Surrogate-model predictions

GaN, Hf replacing Ga paired with the vanadium interstitial by estimated DFT-HSE06 → association energy (energy released on pairing) for Hf(Ga)⁺¹ + vanadium(i)⁺¹ → (Hf(Ga)–vanadium(i))⁺² -0.17 eV
zircon-type HfSiO4, Cd(Si)–F(O) by estimated DFT-HSE06 → association energy (energy released on pairing) for p-type limit, EF = Ev 0.48 eV
monoclinic InGaZnO4 [P2/m], N(O)–Ti(In), ordered alloy by estimated DFT-HSE06 → association energy (energy released on pairing) for N(O)⁺⁴ + Ti(In)⁺¹ → (N(O)–Ti(In))⁺⁵ -1.36 eV
monoclinic ZrO2 [P2_1/c], Ta(Zr)–Cu(i) by surrogate DFT-HSE06 → association energy (energy released on pairing) for Ta(Zr)⁰ + Cu(i)⁺¹ → (Ta(Zr)–Cu(i))⁺¹ 0.29 eV
rhombohedral LaAlO3, As(O)–Si(Al) by ML-estimated DFT-HSE06 → association energy (energy released on pairing) for EF = Ev + Eg/2 0.54 eV
Si, C(i)–Mn(i) by ML-DFT-HSE06 → association energy (energy released on pairing) for C(i)⁻¹ + Mn(i)⁰ → (C(i)–Mn(i))⁻¹ 2.23 eV
m-HfO2, Li(Hf)–Sc(Hf) by surrogate DFT-HSE06 → association energy (energy released on pairing) for Li(Hf)⁰ + Sc(Hf)⁻¹ → (Li(Hf)–Sc(Hf))⁻¹ 0.44 eV
cubic Sc2O3 [Ia-3], Be on Sc's site next to Y on Sc's site by estimated DFT-HSE06 → association energy (energy released on pairing) for EF = Ev + Eg/2 0.32 eV
4H-SiC, Ni(Si)–O(i) by ML-estimated DFT-HSE06 → association energy (energy released on pairing) for Ni(Si)⁰ + O(i)⁰ → (Ni(Si)–O(i))⁰ 1.22 eV
cubic CaF2 [Fm-3m], C(F)–Na(Ca) by ML-DFT-HSE06 → association energy (energy released on pairing) for C(F)⁺² + Na(Ca)⁻¹ → (C(F)–Na(Ca))⁺¹ 1.62 eV
α-quartz SiO2 [P3221], C on Si's site next to Fe on Si's site by ML-DFT-HSE06 → association energy (energy released on pairing) for C(Si)⁰ + Fe(Si)⁺¹ → (C(Si)–Fe(Si))⁺¹ 0.75 eV
2H-WSe2 [P63/mmc], La on W's site next to interstitial H by surrogate DFT-HSE06 → association energy (energy released on pairing) for La(W)⁻¹ + H(i)⁺¹ → (La(W)–H(i))⁰ 0.86 eV